# Approximate values from a learned model for real and hypothetical materials (not first-principles results)

K2HfCaTe4 in P4/nmm was studied in ML-r2SCAN, where its r2SCAN band gap without spin-orbit coupling equals 1.18 eV.
La(OH)I2 in C2 was studied in ML-r2SCAN, where its r2SCAN band gap without spin-orbit coupling equals 3.08 eV.